{"compound": "interface between Ru(0001) and bixbyite-structured Y2O3(110)", "method": "ML-r2SCAN+rVV10", "metal–substrate distance [Å]": 2.18}